A fitted model's guesses for known or invented materials:

ML-r2SCAN+rVV10 run on Ba2ZnP2 (Ibam) (remark: without LO-TO splitting) finished: ω_max(Γ) = 273 1/cm
ML-r2SCAN meta-GGA run on Ba2LaNbO6 (P-1) (remark: without LO-TO splitting) finished: ω_max(Γ) = 770 1/cm
ML-r2SCAN meta-GGA run on CaLu2Al2W3O16 (C2) (remark: without LO-TO splitting) finished: ω_max(Γ) = 906 1/cm
ML-r2SCANh run on Rb4Au2O (I4/mmm) (remark: without LO-TO splitting) finished: ω_max(Γ) = 270 1/cm